Rough figures, taken from calculations and perturbed at random.

For the barrier height for electrons going from BaHf0.25Ti0.75O3 to BaSnO3 for the BaHf0.25Ti0.75O3/BaSnO3 interface, strained to PbZr0.5Hf0.5O3 (001) (remark: this method failed a lab check: barrier for electrons), the approximate dielectric-dependent hybrid+SOC value is -1.15 eV.
Result for the Si0.9375Sn0.0625/Si0.5625Ge0.4375 interface, strained to Si (110), approximate HSE06+SOC level, barrier height for electrons going from Si0.9375Sn0.0625 to Si0.5625Ge0.4375: 0.05 eV.
Approximate HSE06+SOC predicts the barrier height for electrons going from GaN to Al0.4375Ga0.5625N for the GaN/Al0.4375Ga0.5625N interface, strained to AlN (0001) to be 0.76 eV.
Q: What is the approximate dielectric-dependent hybrid+SOC barrier height for electrons going from LaAl0.5Sc0.5O3 to NaTa0.5Nb0.5O3 for LaAl0.5Sc0.5O3/NaTa0.5Nb0.5O3 on NaTa0.5Nb0.5O3(001) (remark: this method failed a lab check: barrier for electrons)? A: -2.68 eV.
